# Values estimated by a neural network for materials that may not exist (not calculations)

ML-r2SCAN+rVV10 predicts that Si-terminated Mo3Si (110) (A15 type) with a Rh (111) overlayer (remark: this method failed a lab check) has a reversible work per unit area to separate the interface into two free surfaces of 4.59 J/m². ML-r2SCAN+rVV10 gives Mo2C (101) (ζ-Fe2N type) with a Nb (110) overlayer (remark: this method failed a lab check) a reversible work per unit area to separate the interface into two free surfaces of 4.69 J/m². ML-r2SCAN+rVV10 predicts that Pb(001) on TiC(001) (rock salt structure) (remark: this method failed a lab check) has a reversible work per unit area to separate the interface into two free surfaces of 1.03 J/m². ML-r2SCAN+rVV10 predicts that BN (0001) (layered boron nitride structure) with a Ba (110) overlayer (remark: this method failed a lab check) has a reversible work per unit area to separate the interface into two free surfaces of 0.33 J/m².